Formula  Symmetry  Case  Method  Remark  Result
Eu3Bi4S9  Pnma  -  ML-r²SCAN+rVV10  -  estimated energy band gap 0.00 eV
Ta3GeN  Cmcm  -  ML-r2SCAN meta-GGA  -  K_0 251 GPa
interface between cadmium(0001) and zirconia(101) (tetragonal zirconia type)  -  -  ML-r²SCAN+rVV10  this method failed a lab check  reversible work per unit area to separate the interface into two free surfaces 0.51 J m-2
Sr3CaYTe5  I4/m  -  ML-r²SCAN+rVV10  -  estimated energy band gap 0.00 eV
ZnCdSe (Zn fraction 0.5625)/InAlP (In fraction 0.6875) heterostructure grown on GaAs(110)  -  -  ML-HSE06 + spin-orbit coupling  this method failed a lab check  barrier height for holes going from Zn0.5625Cd0.4375Se to In0.6875Al0.3125P -0.22 eV
K5GaSn2  P21/m  (010) surface  ML-r2SCAN meta-GGA  -  valence band maximum below the vacuum level 2.05 eV
Mg4NiSn  Immm  -  ML-r2SCAN meta-GGA  -  E_f -0.11 eV/atom
F-43m GaAs(110) on Fm-3m K2S(110)  -  -  ML-r²SCAN+rVV10 with HSE06 band edges  -  barrier height for holes going from GaAs to K2S 2.09 eV
Ti3Ta–a-SiO2 interface  -  -  ML-r2SCAN meta-GGA  a learned potential made the glass; this method failed a lab check  Φ_m,eff 3.81 eV
CsMgZnI2Cl3  C2/c  -  ML-r²SCAN+rVV10  -  estimated energy band gap 3.98 eV
BaGd2Hf2S8  Cmcm  -  ML-r²SCAN+rVV10  -  E_f -2.16 eV/atom
film of trivanadium silicide (100) [Pm-3n] on tin selenide (010) [Cmcm]  -  -  ML-r²SCAN+rVV10  this method failed a lab check  work per unit area to separate the interface into two free surfaces 2.10 J m-2
interface between yttrium(0001) and rhombohedral perovskite-structured lanthanum aluminate (10−14)  -  -  ML-r²SCAN+rVV10 with HSE06 band edges  -  Schottky barrier height for electrons 0.80 eV
NiN8  I4/mmm  -  ML-r2SCAN meta-GGA  -  modulus of rigidity 11.0 GPa
Ba3Cr2MoO9  P63/mmc  (10-10) surface, from the bulk band edges  ML-r²SCAN+U  -  valence band maximum below the vacuum level 4.21 eV
amorphous SiO2/HfO2 stack with an oxide layer whose cations are 75% lithium and 25% zirconium  -  -  ML-r2SCAN meta-GGA  a learned potential made the glass; this method failed a lab check; the HfO2 is largely crystalline  V_t shift -0.739 V